Estimated by a model fitted to DFT

I-42d CuGaSe2(110) on P-4m2 AlGaAs2(100) [zincblende (110)]
functional: surrogate r2SCAN+rVV10
W_sep: 1.55 J/m^2

Nb₃Au (100) [Pm3̄n]/yttrium monosilicide (010) [Cmcm] interface
functional: surrogate r2SCAN+rVV10
W_sep: 2.48 J/m^2

Fm-3m PbSe(110) on P213 FeSi(110)
functional: surrogate r2SCAN+rVV10
W_sep: 1.62 J/m^2

actinium dihydride (110) [Fm3̄m]/SrGd₂O₄ (001) [Pnma] interface
functional: surrogate r2SCAN+rVV10
remark: this method failed a lab check: work of separation
W_sep: 1.07 J/m^2

hafnium disulfide (0001) [P3̄m1]/CdZnTe₂ (100) [P4̄m2] [zincblende (110)] interface
functional: surrogate r2SCAN+rVV10
W_sep: 0.21 J/m^2

molybdenum dioxide (101̄) [P2₁/c]/Hf₃AlN (001) [Cmcm] interface
functional: surrogate r2SCAN+rVV10
W_sep: 2.8 J/m^2

sodium hydride (100) [Fm3̄m]/rubidium calcium fluoride (100) [Pm3̄m] interface
functional: surrogate r2SCAN+rVV10
W_sep: 0.4 J/m^2

zirconium diboride (112̄0) [P6/mmm]/RbHoS₂ (0001) [R3̄m] interface
functional: surrogate r2SCAN+rVV10
remark: this method failed a lab check: work of separation
W_sep: 0.36 J/m^2

Pnma Co2Si(001) on Im-3m Ta(110)
functional: surrogate r2SCAN+rVV10
W_sep: 4.77 J/m^2

zinc tin antimonide (110) [I4̄2d]/strontium sulfide (100) [Fm3̄m] interface
functional: surrogate r2SCAN+rVV10
W_sep: 0.41 J/m^2

R-3m Y2C(0001) on P63mc ZnO(0001)B
functional: surrogate r2SCAN+rVV10
remark: this method failed a lab check: work of separation
W_sep: 3.43 J/m^2

P4/ncc Sr3SiO5(110) on Pbcm TlF(100)
functional: surrogate r2SCAN+rVV10
W_sep: 0.65 J/m^2

pentamolybdenum trisilicide (100) [I4/mcm]/copper dialuminide (101) [I4/mcm] interface
functional: surrogate r2SCAN+rVV10
W_sep: 3.82 J/m^2

magnesium germanium nitride (120) [Pna2₁]/bismuth vanadate (110) [C2/c] interface
functional: surrogate r2SCAN+rVV10
W_sep: 1.54 J/m^2

P63/mmc Sm(0001) on Fd-3m HfW2(111)
functional: surrogate r2SCAN+rVV10
W_sep: 3.75 J/m^2

indium monosulfide (100) [Pnnm]/silicon (100) [Fd3̄m] interface
functional: surrogate r2SCAN+rVV10
W_sep: 1.63 J/m^2

KErTe₂ (0001) [R3̄m]/tungsten diselenide (0001) [P6₃/mmc] interface
functional: surrogate r2SCAN+rVV10
W_sep: 0.25 J/m^2

Mo(110) on Si2N2O(010) (sinoite structure)
functional: surrogate r2SCAN+rVV10
remark: this method failed its lab check
W_sep: 2.68 J/m^2

Fm-3m Au(111) on P21 HfZrO4(10-2) [ferroelectric hafnia (210)]
functional: surrogate r2SCAN+rVV10
remark: this method failed a lab check: work of separation
W_sep: 0.88 J/m^2

PrMg₂ (110) [Fd3̄m]/silver aluminum telluride (110) [I4̄2d] interface
functional: surrogate r2SCAN+rVV10
remark: this method failed a lab check: work of separation
W_sep: 1.69 J/m^2

Cu₂SnTe₃ (010) [Imm2]/chrome carbide (101) [Pnma] interface
functional: surrogate r2SCAN+rVV10
W_sep: 1.94 J/m^2

scandium arsenide (100) [Fm3̄m]/LaCd (110) [Pm3̄m] interface
functional: surrogate r2SCAN+rVV10
W_sep: 1.46 J/m^2

titanium disilicide (001) [Fddd]/TaIr₃ (111) [Pm3̄m] interface
functional: surrogate r2SCAN+rVV10
W_sep: 5.13 J/m^2

niobium gallium carbide (0001) [P6₃/mmc]/Mo₃Te₄ (112̄0) [R3̄] interface
functional: surrogate r2SCAN+rVV10
W_sep: 2.2 J/m^2